A fitted model's guesses (not simulated directly)

## tetragonal CdSnAs2(110) on a cubic BN(110) substrate
ML-r²SCAN+rVV10 with HSE06 band edges results
valence offset (film less substrate): 2.23 eV

## intermetallic MgPdAl3 (I4mm)
ML-DFT-r2SCAN results
predicted band gap: 0.00 eV

## FeCoNi2 (Pmmn), (201) surface
ML-DFT-r2SCAN results
work function: 4.87 eV

## K8Al16Zn7CuP24 (P-1)
ML-r²SCAN and r²SCAN+rVV10 results
static permittivity: 13.7